Estimates, from a fitted model

For each compound: ML-estimated band-gap energy [eV]; ML-estimated atomic volume [Å^3]; ML-estimated thermal conductivity κ [W m⁻¹ K⁻¹]; ML-estimated Debye temperature [K]; ML-estimated enthalpy of formation [eV/atom]
Na₂SiNiSe₄ | 1.37 23.3 1.14 210 -0.8
Zn0.95Mn0.05Ga2Se4 | 2.43 24.0 3.43 256 -0.79
Na₆Li₂B₁₀S₁₉ [P1̄] | 3.18 20.1 1.91 274 -0.9
Ba₁.₆Cd₀.₄InYSe₅ | 2.29 28.8 0.72 210 -1.7
TmV₂Bi₀.₉₈Y₀.₀₂O₈ | 2.64 13.53 2.17 353 -2.6
ZnIn₂Se₂.₉₆Te₁.₀₄ | 1.72 28.4 1.83 200 -0.65
KGdSe2 | 3.10 29.4 2.30 226 -2.0
LiCoPSe₄ | 1.74 22.8 1.96 200 -0.52
Sr₃CaNb₂O₉ | 3.88 13.88 2.12 464 -3.2
Ag₄SeO | 0.69 17.65 0.473 155 -0.20
Al₂Ba₀.₆S₄Sr₀.₄ | 4.42 23.8 1.25 296 -1.8
Ba₃Fe₂I₂O₅ | 1.89 20.8 2.54 249 -2.3
Sr₃Y₃Ag₉As₂S₁₇ | 1.88 21.9 0.382 237 -1.1
CdHg₄Se₄O | 0.72 25.6 0.56 145 -0.35
Cs₂Bi₂Se₃O₉F₂ | 3.64 18.01 0.82 214 -1.5
TmTaCu₂O₆ [Fm3̄m] | 2.28 11.61 2.35 388 -2.4